A fitted model's guesses

According to ML-r2SCAN, Na₂S₂O₈ (P-1) (remark: without LO-TO splitting) has a highest phonon wavenumber at q = 0 (without LO–TO splitting) of 1304 cm-1.
At the ML-r2SCAN+U+rVV10 level, CuMg2(PO4)2 (P21/c) shows a bulk elastic modulus of 98 GPa.
According to ML-r2SCAN+U, MnPtO₃ (R3c) has a bulk elastic modulus of 196 GPa.
At the ML-HSE06 level, Gd7Mg16TaO32 (C2) shows a predicted bandgap of 2.79 eV.